Machine-learning estimates, not calculations

ML-estimated r2SCAN+rVV10 predicts that the NaCl-type LaBi (100)/tetragonal HgI<sub>2</sub> (001) interface (remark: this method failed a lab check: work of separation) has a work per unit area to separate the interface into two free surfaces of 0.6 J/m^2.
ML-estimated r2SCAN+rVV10 predicts that the cubic Mg<sub>2</sub>Ge (111)/rhombohedral TlErS<sub>2</sub> (0001) interface has a work per unit area to separate the interface into two free surfaces of 0.3 J/m^2.